Estimated by a model fitted to DFT

Compound, Theory, Remark, Work of separation [J/m²]
hexagonal sodium antimonide (0001) with a fluorite-type PtIn₂(111) overlayer, estimated r2SCAN+rVV10, this method failed a lab check: work of separation, 0.81